{"formula": "junction between β-Al1.25Ga0.75O3 and β-Al0.75In0.5Ga0.75O3, strained to β-Al0.5Ga1.5O3 (010)", "xc": "an ML model of a dielectric-dependent hybrid + SOC", "remark": "this method failed a lab check", "CBO (β-Al0.75In0.5Ga0.75O3 relative to β-Al1.25Ga0.75O3) [eV]": -1.45}